Values estimated by a neural network

Ag5Br4F (R3m); ML-r2SCAN+rVV10; gap slope with pressure -22 meV/GPa
tetragonal BaMn4Te5 (I4/mmm, #139); ML-r2SCAN+rVV10; gap slope with pressure -73 meV/GPa
orthorhombic ZnMn6O7 (Cmmm, #65); ML-r2SCAN+U; gap slope with pressure 16 meV/GPa
monoclinic RbInS4 (C2/c, #15); ML-r2SCAN+rVV10; gap slope with pressure 20 meV/GPa
monoclinic BeBTeO6 (C2/c, #15); ML-r2SCAN+U; gap slope with pressure 11 meV/GPa
monoclinic cobalt(II) tantalate (C2/c, #15); ML-r²SCAN; gap slope with pressure -8 meV/GPa
rhombohedral Zn2Mn3CrO8 (R-3m, #166); ML-r2SCAN+U; gap slope with pressure -4 meV/GPa
monoclinic C6H8CdN10S2 (P2_1/c, #14); ML-r²SCAN; gap slope with pressure -26 meV/GPa
monoclinic Na2P2O5F2 (C2/c, #15); ML-r²SCAN; gap slope with pressure 108 meV/GPa
monoclinic SrAlO3 (C2/c, #15); ML-r²SCAN; gap slope with pressure 25 meV/GPa
Sr2TiO4 (I4/mmm); ML-r²SCAN; gap slope with pressure 12 meV/GPa
KErCl4 (P2/c); ML-r2SCAN+rVV10 (remark: 4f levels left out); gap slope with pressure -90 meV/GPa
triclinic Mg4VH6NO12 (P-1, #2); ML-r2SCAN+rVV10; gap slope with pressure -25 meV/GPa
Y5Co3Ag2H14F21 (P21/c); ML-r²SCAN; gap slope with pressure -18 meV/GPa
orthorhombic caesium tungstate (Pnma, #62); ML-r2SCAN+rVV10; gap slope with pressure 150 meV/GPa
monoclinic AgCdInSe3 (Cm, #8); ML-r2SCAN+rVV10; gap slope with pressure 35 meV/GPa